Machine-learning estimates, not calculations

hexagonal HfB2(0001) on top of trigonal La2O2S(0001) / estimated r2SCAN+rVV10 (remark: this method failed a lab check: work of separation) / work of interfacial separation: 2.04 J/m2
Chevrel-phase Mo3Te4(01-12) on top of tetragonal Nb5Se4(110) / estimated r2SCAN+rVV10 / work of interfacial separation: 0.54 J/m2
fcc Ac(111) on top of cubic CoSi(111) / estimated r2SCAN+rVV10 / work of interfacial separation: 2.94 J/m2
MAX-phase Zr2InN(10-10) on top of bcc Nb(110) / estimated r2SCAN+rVV10 / work of interfacial separation: 2.04 J/m2
cubic Sc3InN(110) on top of orthorhombic LaCrO3(100) / estimated r2SCAN+rVV10 (remark: this method failed a lab check: work of separation) / work of interfacial separation: 2.62 J/m2
fcc Pd(111) on top of CsCl-type YbIn(111) / estimated r2SCAN+rVV10 / work of interfacial separation: 3.56 J/m2
cubic BaO(100) on top of orthorhombic perovskite NaMgF3(101) / estimated r2SCAN+rVV10 / work of interfacial separation: 1.55 J/m2
I41/a BaMoO4(112) on P63mc MgTe(11-20) / estimated r2SCAN+rVV10 / work of interfacial separation: 0.72 J/m2
Pb(001)–rutile-type RuO2(101) interface / estimated r2SCAN+rVV10 (remark: this method has passed no lab check, and failed one on pairs that react) / work of separation (WoS): 1.24 J/m2
trigonal CaMg2Bi2(10-11) on top of trigonal GaPO4(0001) / estimated r2SCAN+rVV10 / work of interfacial separation: 1.99 J/m2
RuAl(110) on TaN(10−10) (tungsten carbide structure) / estimated r2SCAN+rVV10 (remark: this method has passed no lab check, and failed one on pairs that react) / work of separation (WoS): 2.86 J/m2
cubic Ir(100) on top of hexagonal PtSn(10-10) / estimated r2SCAN+rVV10 / work of interfacial separation: 3.39 J/m2
zinc-blende ZnTe(110) on top of cubic Mg2Ge(110) / estimated r2SCAN+rVV10 / work of interfacial separation: 1.28 J/m2
hexagonal Nb3S4(10-10) on top of monoclinic Pb2O3(10-1) / estimated r2SCAN+rVV10 (remark: this method failed a lab check: work of separation) / work of interfacial separation: 2.75 J/m2
B2 TbMg(100) on top of hexagonal LaZn5(10-10) / estimated r2SCAN+rVV10 / work of interfacial separation: 2.5 J/m2
CrB-type TaB(010) on top of orthorhombic V6Si5(011) / estimated r2SCAN+rVV10 / work of interfacial separation: 4.8 J/m2